Machine-learning estimates, not calculations

At the surrogate DFT-HSE06 level, Br_Si-Ni_i in diamond cubic silicon (remark: shallow levels aren't counted) shows a (3+/2+) CTL below the CBM of 0.96 eV. According to ML-estimated DFT-HSE06, P_O-V_O in hafnium dioxide (Pca21, no. 29) (remark: shallow levels aren't counted) has a (3+/+) CTL below the CBM of 3.8 eV.